Estimates, from a fitted model

Columns: ML-estimated energy gap [electron volts]; ML-estimated bulk modulus [GPa]; ML-estimated total thermal conductivity [W/(cm K)]; ML-estimated formation energy [eV/atom]; ML-estimated ion-clamped dielectric constant
Rb₂ZrBr₆: 3.41 13.1 0.0058 -1.91 3.23
NiSiN2: 2.23 186 0.25 -0.65 6.5
In₈Te₁₃.₈₅S₁.₁₅: 0.97 23.9 0.0057 -0.36 10.4
Cu₃AuSe₂ [P4₁32, #213]: 0.87 79 0.0064 -0.16 12.9
La₀.₉₄Ce₀.₀₆Cl₃: 6.01 37.9 0.012 -2.79 3.35
Cd4SnS6: 2.16 51 0.015 -0.68 6.1
YbPbI₅: 2.13 12.9 0.0054 -1.10 5.2
Cs₂TlBiCl₆: 2.70 19.2 0.0035 -1.58 3.75
Sn₀.₆₄Ge₀.₃₆Se: 0.93 37.1 0.009 -0.40 14.8
Ba₆La₂Nb₃In₃O₂₁: 3.62 134 0.016 -3.04 4.46
AuI₆Se₈Cl₅: 1.25 12.5 0.0060 -0.20 6.7
Co₃LiSn₂O₆: 1.69 91 0.034 -1.53 5.4
RbTaCuS₃: 1.28 36.9 0.009 -1.13 6.9
Na₀.₂K₀.₈B₃P₂S₁₀: 3.39 17.7 0.018 -0.59 4.35
SrS₂H₂O₈: 8.10 40.1 0.013 -1.87 2.52
Mo₀.₁W₀.₉O₃: 2.71 101 0.058 -2.16 5.5